Estimates for ideal, clean interfaces

At the ML-estimated r2SCAN+rVV10 level, orthorhombic Na$_2$PtO$_2$(001) on a trirutile MgSb$_2$O$_6$(100) substrate shows a work of separation of 1.5 J/m².
At the ML-estimated r2SCAN+rVV10 level, orthorhombic Ti$_3$B$_4$(001) on a CsCl-type TbZn(110) substrate shows a work of separation of 2.72 J/m².
At the ML-estimated r2SCAN+rVV10 level, cubic Ti$_2$C(110) on an orthorhombic Cu$_2$GeTe$_3$(010) substrate shows a work of separation of 3.23 J/m².
At the ML-estimated r2SCAN+rVV10 level, Pm-3m LaZn(100) on Immm V3B4(001) shows a work of separation of 3.49 J/m².
According to ML-estimated r2SCAN+rVV10, cubic ZrIr$_3$(111) on a monoclinic MoO$_2$(010) substrate has a work of separation of 2.86 J/m².
According to ML-estimated r2SCAN+rVV10, cubic BaMoO$_3$(100) on an orthorhombic IrSi(011) substrate has a work of separation of 2.19 J/m².
According to ML-estimated r2SCAN+rVV10, hexagonal Y$_5$Ge$_3$(0001) on a cubic Laves phase ScNi$_2$(111) substrate has a work of separation of 3.23 J/m².
At the ML-estimated r2SCAN+rVV10 level, cubic V$_3$Sb(100) on an orthorhombic Ti$_9$Se$_2$(010) substrate shows a work of separation of 2.91 J/m².
According to ML-estimated r2SCAN+rVV10, tetragonal NbP(101) on a cubic ZnAl$_2$O$_4$(111) substrate (remark: this method failed a lab check: work of separation) has a work of separation of 1.85 J/m².
At the ML-estimated r2SCAN+rVV10 level, cubic BaF$_2$(110) on a cubic SrTe(100) substrate shows a work of separation of 0.42 J/m².
At the ML-estimated r2SCAN+rVV10 level, defect chalcopyrite ZnIn$_2$Te$_4$(100) on a cubic PbS(100) substrate shows a work of separation of 0.25 J/m².
According to ML-estimated r2SCAN+rVV10, face-centered cubic Ag(110) on an orthorhombic SiS$_2$(110) substrate (remark: this method failed a lab check: work of separation) has a work of separation of 0.4 J/m².